Estimated by a model fitted to DFT

We ran ML-estimated HSE on a substitutional O impurity at the C site adjacent to a Cr interstitial defect (O_C–Cr_i) in 3C-SiC and found that its Eb (neutral pair from neutral constituents, isolated defects minus complex) is 1.68 eV. When a substitutional Al impurity at the Ga site adjacent to a substitutional Sr impurity at the Ga site (Al_Ga–Sr_Ga) in GaAs is calculated with ML-estimated HSE, the Eb (Al_Ga (q = 0) + Sr_Ga (q = 0) -> (Al_Ga-Sr_Ga) (q = 0), isolated defects minus complex) is 0.12 eV. When a substitutional C impurity at the O site adjacent to a substitutional Hf impurity at the Mg site (C_O–Hf_Mg) in MgO is calculated with ML-HSE, the Eb (C_O (q = -1) + Hf_Mg (q = +2) -> (C_O-Hf_Mg) (q = +1), isolated defects minus complex) is 1.86 eV. We ran surrogate HSE on C on B's site next to interstitial K in h-BN in P63/mmc (remark: shallow levels aren't counted) and found that its (+/2+) defect level below the bottom of the conduction band is 3.32 eV.